According to ML-HSE06 with spin–orbit coupling, Zn0.1875Cd0.8125Se/Al0.125Ga0.875As0.4375P0.5625 on InP(001) (remark: this method failed a lab check) has a conduction band offset (Al$_{0.125}$Ga$_{0.875}$As$_{0.4375}$P$_{0.5625}$ relative to Zn$_{0.1875}$Cd$_{0.8125}$Se) of 0.50 eV. At the ML-HSE06 with spin–orbit coupling level, AlP$_{0.5}$As$_{0.5}$/Al$_{0.75}$In$_{0.25}$As$_{0.25}$Sb$_{0.75}$ on GaAs(001) (remark: this method failed a lab check) shows a conduction band offset (Al$_{0.75}$In$_{0.25}$As$_{0.25}$Sb$_{0.75}$ relative to AlAs$_{0.5}$P$_{0.5}$) of 0.12 eV. At the ML-HSE06 with spin–orbit coupling level, In$_{0.5625}$Ga$_{0.4375}$As$_{0.8125}$P$_{0.1875}$/GaP on GaAs(001) (remark: this method failed a lab check) shows a conduction band offset (GaP relative to In$_{0.5625}$Ga$_{0.4375}$As$_{0.8125}$P$_{0.1875}$) of 0.34 eV. At the ML-HSE06 with spin–orbit coupling level, Ga$_{0.0625}$In$_{0.9375}$As/Hg$_{0.4375}$Zn$_{0.1875}$Mg$_{0.375}$Se on GaSb(110) (remark: this method failed a lab check) shows a conduction band offset (Hg$_{0.4375}$Zn$_{0.1875}$Mg$_{0.375}$Se relative to In$_{0.9375}$Ga$_{0.0625}$As) of 0.23 eV.